Machine-learning estimates, not calculations

At the ML-r2SCAN+rVV10 level, a Ta3Al2C(110) (P4132)/SrZrO3(110) (Pm-3m) stack (remark: this method failed a lab check: work of separation) shows a work of separation (WoS) of 2.2 J/m².
At the ML-r2SCAN+rVV10 level, an Ag2BaSnS4(001) (I222)/Y2Ge2O7(001) (P43212) stack shows a work of separation (WoS) of 0.65 J/m².
At the ML-r2SCAN+rVV10 level, a Cu3Al(100) (Pmmn)/GaN(110) (F-43m) stack (remark: this method failed a lab check: work of separation) shows a work of separation (WoS) of 2.15 J/m².
According to ML-r2SCAN+rVV10, a CaF2(110) (Fm-3m)/CdP2(100) (Pna21) stack has a work of separation (WoS) of 0.5 J/m².
According to ML-r2SCAN+rVV10, I4/mmm In(101) on Pm-3m KMgH3(100) (remark: this method failed a lab check: work of separation) has a work of separation (WoS) of 0.39 J/m².
At the ML-r2SCAN+rVV10 level, P63/mmc Dy(10-10) on R-3m KYS2(10-14) (remark: this method failed a lab check: work of separation) shows a work of separation (WoS) of 0.94 J/m².
According to ML-r2SCAN+rVV10, a Pd(110) (Fm-3m)/Rb2P3(111) (Fmmm) stack (remark: this method failed a lab check: work of separation) has a work of separation (WoS) of 2.02 J/m².
According to ML-r2SCAN+rVV10, Fd-3m LaMg2(110) on Fd-3m HfMo2(110) has a work of separation (WoS) of 2.9 J/m².
At the ML-r2SCAN+rVV10 level, a CaCl2(010) (Pnnm)/AlInAs2(100) (P-4m2) [zincblende (110)] stack shows a work of separation (WoS) of 1.03 J/m².
At the ML-r2SCAN+rVV10 level, a Ba2Nb5O9(001) (P4/mmm)/RbHoS2(0001) (R-3m) stack (remark: this method failed a lab check: work of separation) shows a work of separation (WoS) of 0.43 J/m².
At the ML-r2SCAN+rVV10 level, P63/mmc Hf2S(0001) on P21/c Pd7Se2(001) shows a work of separation (WoS) of 4.3 J/m².
At the ML-r2SCAN+rVV10 level, a NbAs(001) (I41md)/Sc3InN(100) (Pm-3m) stack shows a work of separation (WoS) of 2.63 J/m².
At the ML-r2SCAN+rVV10 level, a HfW2(111) (Fd-3m)/Nb(110) (Im-3m) stack shows a work of separation (WoS) of 5.75 J/m².
According to ML-r2SCAN+rVV10, a ZrSiS(001) (P4/nmm)/ZrB2(11-20) (P6/mmm) stack has a work of separation (WoS) of 1.58 J/m².
At the ML-r2SCAN+rVV10 level, a Th(110) (Fm-3m)/ScB2(10-11) (P6/mmm) stack shows a work of separation (WoS) of 2.7 J/m².
According to ML-r2SCAN+rVV10, La(111) on ZrN(001) (rock salt structure) (remark: this method has passed no lab check, and failed one on pairs that react) has an interfacial cleavage energy of 2.12 J/m².